Machine-learning estimates, not calculations

surrogate r²SCAN+rVV10 predicts that P42/mnm MoO2(001) on I41/amd WB(001) has a work of separation W_sep of 2.14 J m-2.
surrogate r²SCAN+rVV10 predicts that FeP2(010) (Pnnm) with a Tc(0001) (P6_3/mmc) overlayer (remark: this method failed a lab check: work of separation) has a work of separation W_sep of 4.56 J m-2.
surrogate r²SCAN+rVV10 gives P63/mmc WS2(0001) on P-6m2 GaSe(0001) a work of separation W_sep of 0.26 J m-2.
surrogate r²SCAN+rVV10 gives Ge2ON2(110) (Cmc2_1) with a CuAu3(111) (Pm-3m) overlayer (remark: this method failed a lab check: work of separation) a work of separation W_sep of 1.64 J m-2.
surrogate r²SCAN+rVV10 predicts that NdSF(001) (P4/nmm) with a Si(110) (Fd-3m) overlayer has a work of separation W_sep of 1.08 J m-2.
surrogate r²SCAN+rVV10 gives RbDyS2(0001) (R-3m) with a La2O3(01-11) (P-3m1) overlayer a work of separation W_sep of 0.26 J m-2.
surrogate r²SCAN+rVV10 gives NbN(10-12) (P-6m2) with an YGa2(11-20) (P6/mmm) overlayer a work of separation W_sep of 2.82 J m-2.
surrogate r²SCAN+rVV10 gives Sr2Si(010) (Pnma) with a MoSi2(101) (I4/mmm) overlayer (remark: this method failed a lab check: work of separation) a work of separation W_sep of 2.13 J m-2.
surrogate r²SCAN+rVV10 gives TeO3(0001) (R-3c) with a TiIr3(111) (Pm-3m) overlayer (remark: this method failed a lab check: work of separation) a work of separation W_sep of 4.72 J m-2.
surrogate r²SCAN+rVV10 gives I4/m Ti4O5(100) on Fm-3m Xe(100) (remark: this method failed a lab check: work of separation) a work of separation W_sep of 0.29 J m-2.
surrogate r²SCAN+rVV10 gives Ti2Se(110) (Pnnm) with a PrHg(110) (Pm-3m) overlayer a work of separation W_sep of 2.23 J m-2.
surrogate r²SCAN+rVV10 predicts that Ta2C(10-10) (P-3m1) with a Ni2Ge(100) (Pnma) overlayer has a work of separation W_sep of 4.52 J m-2.